Predictions of a model fitted to DFT for materials that may not exist (not simulated directly)

Calculations on NdAuB (neodymium gold boride) (space group P-62m, hexagonal) with ML-r²SCAN yield an absorption cross section per unit volume of a small sphere in water from 400 to 700 nm of 18.7 μm²/μm³. With ML-r²SCAN, we obtain for Nb5Cu4Ge4 (niobium copper germanide) (space group I4/m, tetragonal) an absorption cross section per unit volume of a small sphere in water from 400 to 700 nm of 12.5 μm²/μm³. With ML-r²SCAN, we obtain for LaRuBO (space group Fmm2, orthorhombic) an absorption cross section per unit volume of a small sphere in water from 400 to 700 nm of 13.9 μm²/μm³. With ML-r²SCAN, we obtain for the Ba-Mg-Ag-Pt compound Ba2MgAgPt (space group Imm2, orthorhombic) an absorption cross section per unit volume of a small sphere in water from 400 to 700 nm of 28.9 μm²/μm³.